Predictions of a model fitted to DFT for real and hypothetical materials (not first-principles results):

orthorhombic silver zinc arsenide AgZnAs2 [Cmcm, orthorhombic] by ML-DFT-r2SCAN => imaginary part of the dielectric constant at a wavelength of 633 nm 10.8
Mg8GaSn2 [F222] by ML-DFT-r2SCAN => imaginary part of the dielectric constant at a wavelength of 633 nm 29.8
Th2Ti2NbZn25 [P422] by ML-DFT-r2SCAN => imaginary part of the dielectric constant at a wavelength of 633 nm 29.1
orthorhombic TiNbZn2FeRu [Cmcm, orthorhombic] by ML-DFT-r2SCAN => imaginary part of the dielectric constant at a wavelength of 633 nm 29.3
cubic gold rhodium boride Au20RhB14 [Fm-3m, cubic] by ML-DFT-r2SCAN => imaginary part of the dielectric constant at a wavelength of 633 nm 16.0
tetragonal Zr4ScTi5Mn2Ru3 [I4/mmm, tetragonal] by ML-DFT-r2SCAN => imaginary part of the dielectric constant at a wavelength of 633 nm 23.6
hexagonal Zr3SiC2 [P6_3/mmc, hexagonal] by ML-DFT-r2SCAN => imaginary part of the dielectric constant at a wavelength of 633 nm 22.2
tetragonal In2Rh5GeSi2 [P4/mbm, tetragonal] by ML-DFT-r2SCAN => imaginary part of the dielectric constant at a wavelength of 633 nm 16.8